Machine-learning estimates, not calculations

1. Im-3m W(110) on Fm-3m CsF(100): estimated r2SCAN+rVV10 (remark: this method failed a lab check: work of separation) work of separation 0.32 J/m²
2. film of La(111) on CuAl2-structured W2B(101): estimated r2SCAN+rVV10 (remark: this method has passed no lab check, and failed one on pairs that react) work of separation 3.39 J/m²
3. TaAs(001) [I4_1md]/BaMg2Bi2(10-11) [P-3m1] interface: estimated r2SCAN+rVV10 (remark: this method failed a lab check: work of separation) work of separation 1.63 J/m²
4. HfS2(0001) [P-3m1]/CaSO4(001) [Cmcm] interface: estimated r2SCAN+rVV10 work of separation 0.24 J/m²